- cubic Mg2ScRuO6 (Fm-3m, No. 225), T/K = 300: ML-r2SCAN lattice contribution to thermal conductivity in the isotopically pure limit 6.1 W/(m·K)
- Ta0.84Ge0.09Si0.07O2.42 glass: ML-r2SCAN+rVV10 (remark: a learned potential made the glass) ΔEf -2.91 eV/atom